| crystal | symmetry | case | theory | remark | result |
|---|---|---|---|---|---|
| glassy NbGeSe (atomic ratio Nb:Ge:Se = 37:23:40) | - | - | ML-r2SCAN with HSE06's shift | a learned potential made the glass; this method failed a lab check | estimated Tauc-plot optical bandgap 1.94 eV |
| 2L-VGaIr | - | - | ML-r2SCAN+rVV10 | this method failed a lab check | interfacial work of separation 0.439 J m⁻² |
| amorphous Si52B30P18 oxide | - | - | ML-r2SCAN meta-GGA | a learned potential made the glass | static dielectric constant 3.88 |
| triclinic PdCs6Ge2S8 | P-1, #2 | (010) surface plane | ML-r2SCAN meta-GGA | - | E_surf 0.17 J m⁻² |
| amorphous SiO2/HfO2 stack with an oxide layer whose cations are 75% gallium and 25% germanium | - | - | ML-r2SCAN meta-GGA | a learned potential made the glass; this method failed a lab check; the HfO2 is largely crystalline | threshold-voltage change (ΔVTH) 0.111 V |
| rhombohedral Al4IrYGe2 | R-3m, #166 | - | ML-r2SCAN meta-GGA | - | shear modulus 57 GPa |
| P63mc AlN(10-10) on Pm-3m PbTiO3(100), fit 2 | - | - | ML-r2SCAN+rVV10 with HSE06 band edges | - | hole barrier from AlN into PbTiO3 0.26 eV |
| monoclinic SmKF4 | C2/m, #12 | - | ML-r2SCAN meta-GGA | without LO-TO splitting | maximum zone-center phonon frequency (no LO-TO splitting) 429 cm⁻¹ |
| tetragonal Cu8Au | I4/mmm, #139 | - | ML-r2SCAN, quasi-harmonic to first order | - | αV/3 at 300 K (r2SCAN) 15.7 ppm/K |
| cubic zirconium | Fm-3m, #225 | Mn in dilute solid solution | ML-r2SCAN meta-GGA | - | enthalpy of dissolution of the solute from its elemental form 0.31 eV |
| a-N2Si2O9 on GaN | - | - | ML-r2SCAN with hybrid band edges | a learned potential made the glass; this method failed a lab check | electron barrier from GaN into N2Si2O9 2.83 eV |
| rhombohedral Al5Ir2Rh3 | R-3m, #166 | (0001) surface plane | ML-DFT (PBEsol) | - | E_surf 2.24 J m⁻² |